Machine-learning estimates, not calculations

Crystal; Functional; Remark; Work of separation [J/m²]
NbO(110) (Pm-3m) covered by Ti3AlN(100) (Pm-3m); surrogate r2SCAN+rVV10; -; 2.27
Pm-3m CuAu3(100) on F-43m InP(110); surrogate r2SCAN+rVV10; this method failed a lab check: work of separation; 1.75
Pm-3m ScPt3(100) on Fm-3m CdF2(111); surrogate r2SCAN+rVV10; this method failed a lab check: work of separation; 1.4
Fm-3m Rh(111) on P6/mmm HfB2(11-20); surrogate r2SCAN+rVV10; -; 5.3
Pd(001) on KBr(001) (rock salt structure); surrogate r2SCAN+rVV10; this method failed a lab check: a work of adhesion's change between two substrates; 0.64
WTe2(001) (Pmn2_1) covered by V3S(101) (I-42m); surrogate r2SCAN+rVV10; -; 1.24
YB6(111) (Pm-3m) covered by Ta5Si3(101) (I4/mcm); surrogate r2SCAN+rVV10; -; 3.35
RhTe(10-10) (P6_3/mmc) covered by NbGe2(10-10) (P6_222); surrogate r2SCAN+rVV10; -; 2
AlInAs2(100) (P-4m2) [zincblende (110)] covered by ScAl3(111) (Pm-3m); surrogate r2SCAN+rVV10; this method failed a lab check: work of separation; 1.47
Sb(01-15) (R-3m) covered by Mo2N(001) (I4_1/amd); surrogate r2SCAN+rVV10; -; 1.95
Nb2AlC(0001) (P6_3/mmc) covered by Cs(110) (Im-3m); surrogate r2SCAN+rVV10; -; 0.83
Sb(01-15) (R-3m) covered by Cu(111) (Fm-3m); surrogate r2SCAN+rVV10; -; 1.46
Rh(001) deposited on TiSi-terminated Ti5Si3(0001) (Mn5Si3 structure); surrogate r2SCAN+rVV10; this method has passed no lab check, and failed one on pairs that react; 5.25
W(100) (Im-3m) covered by ZrC(100) (Fm-3m); surrogate r2SCAN+rVV10; -; 3.62
AlInP2(112) (P-4m2) [zincblende (110)] covered by Zr(10-11) (P6_3/mmc); surrogate r2SCAN+rVV10; this method failed a lab check: work of separation; 2.74
P4/mbm Nb3B2(100) on Fm-3m NdSb(100); surrogate r2SCAN+rVV10; -; 2.3
Cu2ZnSnS4(100) (I-4) covered by NdPt2(100) (Fd-3m); surrogate r2SCAN+rVV10; this method failed a lab check: work of separation; 2.52
Fm-3m NdSb(100) on F-43m CdTe(110); surrogate r2SCAN+rVV10; this method failed a lab check: work of separation; 0.55
I41md NbP(103) on Pmmn Cu3Al(001); surrogate r2SCAN+rVV10; -; 2.34
Ir(001) deposited on SiO2(001) (α-cristobalite structure); surrogate r2SCAN+rVV10; this method failed a lab check: a work of adhesion's change between two substrates; 2.14
Zn3Mo2O9(001) (P2_1/m) covered by NbSe3(10-1) (P2_1/m); surrogate r2SCAN+rVV10; this method failed a lab check: work of separation; 0.28
SrAg5(0001) (P6/mmm) covered by YAg(111) (Pm-3m); surrogate r2SCAN+rVV10; -; 2.07
PdCoO2(01-12) (R-3m) covered by NbN(10-11) (P-6m2); surrogate r2SCAN+rVV10; -; 3.52
Pd2B(010) (Pnnm) covered by PtCoO2(01-12) (R-3m); surrogate r2SCAN+rVV10; -; 1.71
TiN(001) deposited on V-terminated V3Si(001) (A15 structure); surrogate r2SCAN+rVV10; this method has passed no lab check, and failed one on pairs that react; 2.79
ZnAl2O4(100) (Fd-3m) covered by Mo(110) (Im-3m); surrogate r2SCAN+rVV10; this method failed a lab check: work of separation; 2.59
Cu(001) deposited on HfSi(111) (FeB structure); surrogate r2SCAN+rVV10; this method has passed no lab check, and failed one on pairs that react; 3.01
ZrW2(110) (Fd-3m) covered by PtIn2(110) (Fm-3m); surrogate r2SCAN+rVV10; -; 3.41
Ta5N6(0001) (P6_3/mcm) covered by HfW2(111) (Fd-3m); surrogate r2SCAN+rVV10; -; 5.21
SnO(001) (P4/nmm) covered by BaTiO3(100) (Amm2); surrogate r2SCAN+rVV10; -; 0.45
GeTe(110) (Fm-3m) covered by LaInO3(100) (Pnma); surrogate r2SCAN+rVV10; -; 1.05
TaRu(101) (P4/mmm) covered by Y2BiO2(103) (I4/mmm); surrogate r2SCAN+rVV10; -; 2.53